{"formula": "amorphous 62BaO-38SiO2 (mol%)", "xc": "ML-r2SCAN+rVV10", "remark": "a learned potential made the glass", "formation energy [eV/atom]": -3.18}
{"formula": "amorphous Zn34Sn30In26Zr10 oxide", "xc": "ML-r2SCAN+rVV10", "remark": "a learned potential made the glass", "formation energy [eV/atom]": -1.93}
{"formula": "amorphous Zn15As16Se69", "xc": "ML-r2SCAN+rVV10", "remark": "a learned potential made the glass", "formation energy [eV/atom]": -0.16}
{"formula": "amorphous Nb81Ta11B8", "xc": "ML-r2SCAN", "remark": "a learned potential made the glass", "formation energy [eV/atom]": 0.09}
{"formula": "amorphous 74HfO2-10.5Y2O3-15.5ZrO2 (mol%)", "xc": "ML-r2SCAN+rVV10", "remark": "a learned potential made the glass", "formation energy [eV/atom]": -3.76}
{"formula": "amorphous Sr13Te87", "xc": "ML-r2SCAN+rVV10", "remark": "a learned potential made the glass", "formation energy [eV/atom]": -0.17}
{"formula": "amorphous Ge50S34Te16", "xc": "ML-r2SCAN+rVV10", "remark": "a learned potential made the glass", "formation energy [eV/atom]": -0.08}
{"formula": "amorphous 33.6Al2O3-57.1SnO2-9.3Ga2O3 (mol%)", "xc": "ML-r2SCAN+rVV10", "remark": "a learned potential made the glass", "formation energy [eV/atom]": -2.39}
{"formula": "amorphous 54.5Ga2O3-34.7SiO2-10.7Al2O3 (mol%)", "xc": "ML-r2SCAN+rVV10", "remark": "a learned potential made the glass", "formation energy [eV/atom]": -2.35}
{"formula": "amorphous Zr77W11Al9La3 oxynitride with 38% N", "xc": "ML-r2SCAN+rVV10", "remark": "a learned potential made the glass", "formation energy [eV/atom]": -2.70}
{"formula": "amorphous B81Mo19 oxynitride with 36% N", "xc": "ML-r2SCAN+rVV10", "remark": "a learned potential made the glass", "formation energy [eV/atom]": -1.84}
{"formula": "amorphous 42.8HfO2-31.4SiO2-14.5Y2O3-11.3Al2O3 (mol%)", "xc": "ML-r2SCAN+rVV10", "remark": "a learned potential made the glass", "formation energy [eV/atom]": -3.48}
{"formula": "amorphous Si0.93Lu0.07O1.357N0.405", "xc": "ML-r2SCAN+rVV10", "remark": "a learned potential made the glass", "formation energy [eV/atom]": -2.49}
{"formula": "amorphous Si38Ca34B28 oxide", "xc": "ML-r2SCAN+rVV10", "remark": "a learned potential made the glass", "formation energy [eV/atom]": -3.01}
{"formula": "amorphous Si75Ba13Al12 oxynitride with 42% N", "xc": "ML-r2SCAN+rVV10", "remark": "a learned potential made the glass", "formation energy [eV/atom]": -2.21}
{"formula": "amorphous 49TiO2·28SiO2·23SnO2", "xc": "ML-r2SCAN+rVV10", "remark": "a learned potential made the glass", "formation energy [eV/atom]": -2.83}
{"formula": "amorphous Ge82N18 (2.700 g/cm3)", "xc": "ML-r2SCAN+rVV10", "remark": "a learned potential made the glass", "formation energy [eV/atom]": 0.24}
{"formula": "amorphous Ge45Si27Te28", "xc": "ML-r2SCAN+rVV10", "remark": "a learned potential made the glass", "formation energy [eV/atom]": 0.13}
{"formula": "amorphous Ti80B9Ni11", "xc": "ML-r2SCAN", "remark": "a learned potential made the glass", "formation energy [eV/atom]": -0.08}
{"formula": "amorphous Al0.41B0.35Mg0.18Si0.06O0.576N0.576", "xc": "ML-r2SCAN+rVV10", "remark": "a learned potential made the glass", "formation energy [eV/atom]": -2.00}
{"formula": "amorphous 70.1ZrO2-29.9Bi2O3 (mol%)", "xc": "ML-r2SCAN+rVV10", "remark": "a learned potential made the glass", "formation energy [eV/atom]": -2.67}
{"formula": "amorphous Sb30As19Se51", "xc": "ML-r2SCAN+rVV10", "remark": "a learned potential made the glass", "formation energy [eV/atom]": -0.11}
{"formula": "amorphous Mo24Si40Ga21Ni15", "xc": "ML-r2SCAN", "remark": "a learned potential made the glass", "formation energy [eV/atom]": -0.12}
{"formula": "amorphous Fe48Co32P20", "xc": "ML-r2SCAN", "remark": "a learned potential made the glass", "formation energy [eV/atom]": -0.12}
{"formula": "amorphous N68B22Co10", "xc": "ML-r2SCAN", "remark": "a learned potential made the glass", "formation energy [eV/atom]": -0.38}
{"formula": "amorphous 63HfO2-26SrO-11TiO2 (mol%)", "xc": "ML-r2SCAN+rVV10", "remark": "a learned potential made the glass", "formation energy [eV/atom]": -3.63}
{"formula": "amorphous H20Ti38C36N6 (2.142 g/cm3)", "xc": "ML-r2SCAN+rVV10", "remark": "a learned potential made the glass", "formation energy [eV/atom]": -0.53}
{"formula": "amorphous Ni76Si9W15", "xc": "ML-r2SCAN", "remark": "a learned potential made the glass", "formation energy [eV/atom]": -0.02}
{"formula": "amorphous Co58B24Fe18", "xc": "ML-r2SCAN", "remark": "a learned potential made the glass", "formation energy [eV/atom]": 0.00}
{"formula": "amorphous Si68N27Y5 (2.596 g/cm3)", "xc": "ML-r2SCAN+rVV10", "remark": "a learned potential made the glass", "formation energy [eV/atom]": -0.42}
{"formula": "amorphous 64.1SnO2-20.3Ga2O3-10.5In2O3-5.2ZrO2 (mol%)", "xc": "ML-r2SCAN+rVV10", "remark": "a learned potential made the glass", "formation energy [eV/atom]": -1.90}
{"formula": "amorphous 56.1ZrO2-23La2O3-20.9B2O3 (mol%)", "xc": "ML-r2SCAN+rVV10", "remark": "a learned potential made the glass", "formation energy [eV/atom]": -3.45}